Task: estimate the ML-r²SCAN+rVV10 result for the (11-1) surface of Ag8SnGe3Se4S8 (Cm).
Answer: surface energy 0.43 J/m²

Task: estimate the ML-r²SCAN result for the (11-20) surface of Sr24Zr5ReO36 (P-3).
Answer: surface energy 0.84 J/m²

Q: What does ML-r²SCAN give for a tetragonal Tb$_2$Au$_2$Sn(211) slab (P4/mbm)?
A: The surface energy is 1.05 J/m².

Q: What does ML-GGA-PBEsol give for the (0001) surface of YRh2Pt (R-3m)?
A: The surface energy is 2.03 J/m².

Task: estimate the ML-r²SCAN result for a tetragonal Co$_4$Pd(110) slab (I4/m).
Answer: surface energy 2.27 J/m²

Q: What does ML-r²SCAN give for a monoclinic CuPaO$_3$(131) slab (C2/m)?
A: The surface energy is 0.69 J/m².

Task: estimate the ML-r²SCAN+rVV10 result for a cubic MnCu$_4$Sn(100) slab (F$\bar{4}$3m).
Answer: surface energy 1.68 J/m²

Task: estimate the ML-r²SCAN result for a hexagonal LaAl$_{12}$O$_{19}$(0001) slab (P6$_3$mc).
Answer: surface energy 1.18 J/m²

Task: estimate the ML-r²SCAN result for a cubic CaSrMo$_2$O$_6$(210) slab (Fm$\bar{3}$m).
Answer: surface energy 1.46 J/m²

Q: What does ML-r²SCAN give for the (2-1-13) surface of LiSc2TaO6 (R3)?
A: The surface energy is 1.36 J/m².

Q: What does ML-r²SCAN give for the (100) surface of PtInSi (F-43m)?
A: The surface energy is 1.17 J/m².

Task: estimate the ML-r²SCAN result for a rhombohedral Ca$_2$Mg$_4$Zn(0001) slab (R$\bar{3}$m).
Answer: surface energy 0.61 J/m²

Q: What does ML-r²SCAN give for a hexagonal RuHf$_2$(21$\bar{3}$0) slab (P6$_3$/mmc)?
A: The surface energy is 1.98 J/m².

Task: estimate the ML-r²SCAN+U result for the (100) surface of SrNiSi2O6 (P21/c).
Answer: surface energy 1.04 J/m²

Task: estimate the ML-r²SCAN result for the (10-10) surface of Hf6Ba2P (P-62m).
Answer: surface energy 0.75 J/m²

Task: estimate the ML-r²SCAN result for the (01-18) surface of Mg16Al12P (R3m).
Answer: surface energy 0.77 J/m²